{"compound": "Bi2PdHo6", "space_group": "P-62m, No. 189", "method": "ML-r2SCAN meta-GGA", "Pugh's ratio B/G": 1.92}
{"compound": "MgAlGa2Pt2Au2", "space_group": "P4mm", "method": "ML-r2SCAN meta-GGA", "stiffness coefficient c44 [GPa]": 40.8}